Properties predicted by machine learning for known or invented materials (not calculations).

PbZn₂Be₃Sr₂S₄O₂₀ (P1̄) by ML-r2SCAN meta-GGA (remark: without LO-TO splitting) → highest optical phonon frequency at Γ 1223 cm-1
Mo₂InLaO₈ (P3̄m1) by ML-r2SCAN+U (remark: without LO-TO splitting) → highest optical phonon frequency at Γ 966 cm-1
NiCdAs₂O₇ (Pmm2) by ML-r2SCAN+U (remark: without LO-TO splitting) → highest optical phonon frequency at Γ 930 cm-1
Al2GeSe5 (Cmcm) by ML-r2SCANh (remark: without LO-TO splitting) → highest optical phonon frequency at Γ 417 cm-1
AlY₃Si₅ (P6̄2m) by ML-r2SCAN meta-GGA (remark: without LO-TO splitting) → highest optical phonon frequency at Γ 432 cm-1
GdRbTe₄ (P4/nbm) by ML-r2SCAN+rVV10 (remark: without LO-TO splitting) → highest optical phonon frequency at Γ 181 cm-1
PdCuTeO₆ (C2/c) by ML-r2SCAN meta-GGA (remark: without LO-TO splitting) → highest optical phonon frequency at Γ 667 cm-1
GaCs₃As₂ (P2₁/c) by ML-r2SCAN+rVV10 (remark: without LO-TO splitting) → highest optical phonon frequency at Γ 301 cm-1
Sr5(AsO4)3Br (P63/m) by ML-r2SCAN meta-GGA (remark: without LO-TO splitting) → highest optical phonon frequency at Γ 881 cm-1
Fe2NiMnO6 (P21/c) by ML-r2SCAN+U (remark: without LO-TO splitting) → highest optical phonon frequency at Γ 678 cm-1
Fe₂VMnBaO₁₀ (Cm) by ML-r2SCAN+U (remark: without LO-TO splitting) → highest optical phonon frequency at Γ 906 cm-1
HfLi₂Sr₃Cs₂SiSe₉ (C2/c) by ML-r2SCAN+rVV10 (remark: without LO-TO splitting) → highest optical phonon frequency at Γ 434 cm-1
Ba2HgSbAs (P21/m) by ML-r2SCAN+rVV10 (remark: without LO-TO splitting) → highest optical phonon frequency at Γ 204 cm-1
Al₆Be₃Na₂Ge₃N₁₈ (P4̄) by ML-r2SCAN meta-GGA (remark: without LO-TO splitting) → highest optical phonon frequency at Γ 1234 cm-1
Hf2TiSe6 (C2/m) by ML-r2SCAN+rVV10 (remark: without LO-TO splitting) → highest optical phonon frequency at Γ 259 cm-1
GaSrSiO₅ (C2/c) by ML-r2SCAN meta-GGA (remark: without LO-TO splitting) → highest optical phonon frequency at Γ 958 cm-1
Er3GaS6 (Cmc21) by ML-r2SCAN meta-GGA (remark: without LO-TO splitting) → highest optical phonon frequency at Γ 383 cm-1
Cs2LiCrF6 (R-3m) by ML-r2SCAN+U (remark: without LO-TO splitting) → highest optical phonon frequency at Γ 576 cm-1
PdBa₆O₅ (C2/m) by ML-r2SCAN+rVV10 (remark: without LO-TO splitting) → highest optical phonon frequency at Γ 344 cm-1
K6SrCaFe4(PO4)6 (R-3) by ML-r2SCAN+U (remark: without LO-TO splitting) → highest optical phonon frequency at Γ 1151 cm-1
Al₂La₂RaO₇ (P3) by ML-r2SCAN meta-GGA (remark: without LO-TO splitting) → highest optical phonon frequency at Γ 786 cm-1
MnRb₂P₂Se₆ (P2₁/c) by ML-r2SCAN+rVV10 (remark: without LO-TO splitting) → highest optical phonon frequency at Γ 491 cm-1
Ir₂AgNi₂CuY₂ (P4/mmm) by ML-r2SCAN meta-GGA (remark: without LO-TO splitting) → highest optical phonon frequency at Γ 238 cm-1
NbLuO₄ (P2/c) by ML-HSE06 hybrid DFT (remark: without LO-TO splitting) → highest optical phonon frequency at Γ 822 cm-1